Learned estimates of DFT results for real and hypothetical materials (not simulated directly):

Ba₂K₁₀O₂₄V₇(100) surface (space group #38) | ML-RPBE | adsorption energy of O by RPBE 1.99 eV
PRu₂S₃(001) surface (space group #4) | ML-BEEF-vdW, on RPBE's structures | adsorption energy of H by BEEF-vdW -0.20 eV
C₂GaTi₃ MAX phase(0001) surface | an ML model of the study of adsorption in HSE06+D4 (starting from r2SCAN's structures) | adsorption energy of H by HSE06+D4 -1.62 eV
V2Cr2C3 (space group C2/m), (112) surface | an ML model of the study of adsorption in HSE06 (starting from r2SCAN+rVV10's structures) | adsorption energy of S by HSE06 -1.78 eV
MnSe₂(110) surface (space group #58) | ML-RPBE | adsorption energy of CO by RPBE -0.36 eV
Mo₃Ta(210) surface (space group #225) | ML-r2SCAN meta-GGA | adsorption energy of OOH by r2SCAN 1.82 eV
GePdPr(101) surface (space group #62) | ML-RPBE | adsorption energy of N by RPBE -0.08 eV
IrRuW₂(111) surface (space group #51) | ML-r2SCAN meta-GGA | adsorption energy of NH3 by r2SCAN -1.19 eV
Ru₃Ta₂Ti₃(101̄2) surface (space group #193) | ML-RPBE | adsorption energy of CO by RPBE -2.25 eV
CaIn₈Ir₄La₃(101̄0) surface (space group #176) | ML-RPBE | adsorption energy of N by RPBE -0.35 eV
Cs₆Pb₃SnTe(303̄1) surface (space group #186) | an ML model of the study of adsorption in HSE06+D4 (starting from r2SCAN's structures) | adsorption energy of Cl by HSE06+D4 -2.02 eV
Ag2PdMg (space group Fm-3m), (110) surface | an ML model of the study of adsorption in HSE06 (starting from r2SCAN+rVV10's structures) | adsorption energy of COOH by HSE06 -0.88 eV
IrMgO₈SbSnZn(110) surface (space group #19) | an ML model of the study of adsorption in HSE06+D4 (starting from r2SCAN's structures) | adsorption energy of OH by HSE06+D4 -0.69 eV
FeOs3Ga4 (space group Im-3m), (110) surface | ML-r2SCAN meta-GGA | adsorption energy of C by r2SCAN 1.60 eV
BaSiO3 (space group P21/c), (100) surface | an ML model of the study of adsorption in HSE06+D4 (starting from r2SCAN's structures) | adsorption energy of F by HSE06+D4 1.23 eV
Se₅Zr₃(103) surface (space group #4) | ML-RPBE | adsorption energy of O by RPBE -0.90 eV
SSb₄Y₅(310) surface (space group #87) | an ML model of the study of adsorption in HSE06 (starting from r2SCAN's structures) | adsorption energy of S by HSE06 -0.95 eV
Co₂IrMn(110) surface (space group #123) | an ML model of the study of adsorption in HSE06+D4 (starting from r2SCAN+rVV10's structures) | adsorption energy of CO by HSE06+D4 -2.33 eV
As₂Ru₃Ti(010) surface (space group #65) | an ML model of the study of adsorption in HSE06 (starting from r2SCAN's structures) | adsorption energy of O by HSE06 0.76 eV
Al₁₉Co₂Ga₄Ho(110) surface (space group #71) | ML-r2SCAN meta-GGA | adsorption energy of F by r2SCAN -1.90 eV
C₄H₄Li₂O₆(101̄) surface (space group #9) | an ML model of the study of adsorption in HSE06+D4 (starting from r2SCAN's structures) | adsorption energy of OH by HSE06+D4 1.70 eV
ZrNb2Sb (space group Cmcm), (010) surface | ML-RPBE | adsorption energy of H by RPBE -0.24 eV
AlHf₂Sn₃(100) surface (space group #38) | ML-RPBE | adsorption energy of N2 by RPBE -1.08 eV
GeSe₃Si(103) surface (space group #74) | ML-RPBE | adsorption energy of O by RPBE 0.65 eV